According to ML-r2SCAN+rVV10, CuPd(110) on a LaPO₄(010) substrate (remark: this method failed a lab check) has a work of separation W_sep of 0.69 J m⁻².
At the ML-r2SCAN+rVV10 level, the (111) surface of LiCdVO4 (Cmcm) shows a surface energy per unit area of 0.89 J m⁻².
According to ML-r2SCAN meta-GGA, an amorphous SiO₂/HfO₂ stack with an oxide layer whose cations are 75% terbium and 25% carbon (remark: a learned potential made the glass; this method failed a lab check; the HfO2 is largely crystalline) has a Vth change of -0.401 V.
At the ML-r2SCAN meta-GGA level, BaSrZnF₆ (Aea2, No. 41) (remark: without LO-TO splitting) shows a highest Γ-point phonon frequency of 460 cm^-1.
At the ML-r2SCAN meta-GGA level, CsSnSbTe₃ (P2₁/m, No. 11) shows a r2SCAN high-frequency relative permittivity of 11.8.
At the ML-r2SCAN meta-GGA level, the (0001) face of MoC (P6₃/mmc, No. 194) shows a vacuum work function of 4.96 eV.
At the ML-HSE06 hybrid DFT level, the (0001) face of SrSe (P3₂21, No. 154) (from the bulk band edges) shows an ionization potential of 4.69 eV.
According to ML-r2SCAN meta-GGA, the (110) face of Y₆Ni₂Bi (Immm, No. 71) has a vacuum work function of 3.34 eV.
According to an ML model of the study of a defect (r2SCAN+rVV10, against HSE06's band edges), a Seᵢ center in AgBiSe (P1, No. 1) (remark: further charges may be stable) has a defect formation energy for a midgap Fermi level, minimized over the allowed atomic chemical potentials of 1.14 eV.
At the ML-DFT (PBEsol) level, the (0001) face of Cr₇Tc (R3̄m, No. 166) shows a vacuum work function of 4.42 eV.
According to ML-r2SCAN+rVV10, Ni2CuCl6 (R3m) has a K_0 of 32.1 GPa.
At the ML-r2SCAN+rVV10 level, non-crystalline Al₁₇.₃Hf₁₆.₂La₃.₃O₆₃.₂ (remark: a learned potential made the glass) shows a gravimetric density of 6.66 g/cm³.
According to ML-DFT (PBEsol), InMoSe₂ (P6₃/mmc, No. 194) has an estimated band gap of 0.00 eV.
At the ML-r2SCAN meta-GGA level, BiMoSbO6 (C2) (remark: without LO-TO splitting) shows a highest Γ-point phonon frequency of 850 cm^-1.
At the ML-r2SCAN+U level, Ba4Fe6O13 (I-43m) shows a shear modulus of elasticity of 22.9 GPa.
At the ML-HSE06 hybrid DFT level, the (101̄1) face of SrCa₂Sb₂ (P3̄m1, No. 164) (from the bulk band edges) shows an ionization potential of 3.69 eV.
According to an ML model of a learned potential, non-crystalline arsenic-selenium (36 at.% As and 64 at.% Se) has a specific mass of 4.23 g/cm³.
At the ML-r2SCAN+rVV10 level, a neutral V_Te center in DyBiTe₃ (R3m, No. 160) (Te-rich conditions) shows a formation enthalpy of 2.14 eV.
According to ML-r2SCAN with HSE06 band edges, MgIr2 on Si(001), with segregated Ti (remark: this method failed a lab check) has a Schottky barrier Φ_n of 0.57 eV.
According to ML-r2SCAN+rVV10, the (100) surface of Ga4Sn3B2S12 (I-43d) has a surface energy per unit area of 0.42 J m⁻².
According to ML-r2SCAN meta-GGA, amorphous As33Ge12S46Se9 (remark: a learned potential made the glass) has a static relative permittivity ε_r of 8.5.
At the ML-RPBE level, the (001) face of LaAgPd₅ThS₈ (Pmmm, No. 47) shows a DFT-RPBE CO adsorption energy of -0.52 eV.
At the ML-r2SCAN and r2SCAN+rVV10 level, KMgN (P6̄m2, No. 187) shows an electronic part of the relative permittivity (ε_el) of 4.92.
According to ML-HSE06 hybrid DFT, BaY₂Bi₂O₇ (P6₃/m, No. 176) has an electronic part of the relative permittivity (ε_el) of 4.15.